interface of ZnO with AlGaN (12.5% Al) grown on GaN(101̄0) / ML-HSE06 with spin–orbit coupling (remark: this method failed a lab check) / hole barrier from the first layer into the second 0.14 eV
Al0.0625Ga0.9375As0.6875P0.3125/In0.3125Al0.6875As0.25P0.75 on GaAs0.375P0.625(001) / ML-HSE06 with spin–orbit coupling (remark: this method failed a lab check) / hole barrier from the first layer into the second 0.51 eV
In0.0625Ga0.9375As/In0.4375Ga0.5625P on Si0.5Ge0.5(001) / ML-HSE06 with spin–orbit coupling (remark: this method failed a lab check) / hole barrier from the first layer into the second 0.52 eV
interface of SiGe (43.75% Ge) with SiGe (50% Ge) grown on Si₀.₅Ge₀.₅(001) / ML-HSE06 with spin–orbit coupling (remark: this method failed a lab check) / hole barrier from the first layer into the second -0.04 eV
interface of In₀.₅Al₀.₂₅Ga₀.₂₅As with AlAsSb (50% Sb) grown on InP(001) / ML-HSE06 with spin–orbit coupling (remark: this method failed a lab check) / hole barrier from the first layer into the second -0.10 eV
interface of InAsP (50% P) with Al₀.₇₅Ga₀.₂₅As₀.₃₇₅Sb₀.₆₂₅ grown on InP(001) / ML-HSE06 with spin–orbit coupling (remark: this method failed a lab check) / hole barrier from the first layer into the second -0.36 eV
interface of In₀.₄₃₇₅Al₀.₅₆₂₅As₀.₇₅P₀.₂₅ with GaAs grown on GaAs(001) / ML-HSE06 with spin–orbit coupling (remark: this method failed a lab check) / hole barrier from the first layer into the second -0.29 eV
In0.1875Ga0.8125As0.625Sb0.375/Al0.3125Ga0.6875As0.4375Sb0.5625 on InP(001) / ML-HSE06 with spin–orbit coupling (remark: this method failed a lab check) / hole barrier from the first layer into the second 0.05 eV